{"formula": "amorphous SiO2/HfO2 with an oxide layer of 50% Ca and 50% U", "xc": "ML-r²SCAN", "remark": "a learned potential made the glass; this method failed a lab check; the HfO2 is largely crystalline", "threshold shift [V]": -0.382}
{"formula": "(La,Li)Ox-inserted amorphous SiO2/HfO2 (inserted cations: 50% La, 50% Li)", "xc": "ML-r²SCAN", "remark": "a learned potential made the glass; this method failed a lab check; the HfO2 is largely crystalline", "threshold shift [V]": -0.793}
{"formula": "(Ta,Po)Ox-inserted amorphous SiO2/HfO2 (inserted cations: 75% Ta, 25% Po)", "xc": "ML-r²SCAN", "remark": "a learned potential made the glass; this method failed a lab check; the HfO2 is largely crystalline", "threshold shift [V]": -0.675}
{"formula": "(Lu,In)Ox-inserted amorphous SiO2/HfO2 (inserted cations: 75% Lu, 25% In)", "xc": "ML-r²SCAN", "remark": "a learned potential made the glass; this method failed a lab check; the HfO2 is largely crystalline", "threshold shift [V]": -0.193}
{"formula": "(Sc,Po)Ox-inserted amorphous SiO2/HfO2 (inserted cations: 75% Sc, 25% Po)", "xc": "ML-r²SCAN", "remark": "a learned potential made the glass; this method failed a lab check; the HfO2 is largely crystalline", "threshold shift [V]": -0.556}
{"formula": "amorphous SiO2/HfO2 with an oxide layer of 50% Pr and 50% P", "xc": "ML-r²SCAN", "remark": "a learned potential made the glass; this method failed a lab check; the HfO2 is largely crystalline", "threshold shift [V]": -0.463}
{"formula": "amorphous SiO2/HfO2 with an oxide layer of 75% Ti and 25% Ca", "xc": "ML-r²SCAN", "remark": "a learned potential made the glass; this method failed a lab check; the HfO2 is largely crystalline", "threshold shift [V]": -0.266}
{"formula": "(Pr,Rb)Ox-inserted amorphous SiO2/HfO2 (inserted cations: 75% Pr, 25% Rb)", "xc": "ML-r²SCAN", "remark": "a learned potential made the glass; this method failed a lab check; the HfO2 is largely crystalline", "threshold shift [V]": -0.989}
{"formula": "amorphous SiO2/HfO2 with an oxide layer of 75% Dy and 25% Na", "xc": "ML-r²SCAN", "remark": "a learned potential made the glass; this method failed a lab check; the HfO2 is largely crystalline", "threshold shift [V]": -0.805}
{"formula": "(B,Te)Ox-inserted amorphous SiO2/HfO2 (inserted cations: 75% B, 25% Te)", "xc": "ML-r²SCAN", "remark": "a learned potential made the glass; this method failed a lab check; the HfO2 is largely crystalline", "threshold shift [V]": -0.567}
{"formula": "(Lu,Ca)Ox-inserted amorphous SiO2/HfO2 (inserted cations: 50% Lu, 50% Ca)", "xc": "ML-r²SCAN", "remark": "a learned potential made the glass; this method failed a lab check; the HfO2 is largely crystalline", "threshold shift [V]": -0.595}
{"formula": "(Sn,C)Ox-inserted amorphous SiO2/HfO2 (inserted cations: 75% Sn, 25% C)", "xc": "ML-r²SCAN", "remark": "a learned potential made the glass; this method failed a lab check; the HfO2 is largely crystalline", "threshold shift [V]": -0.082}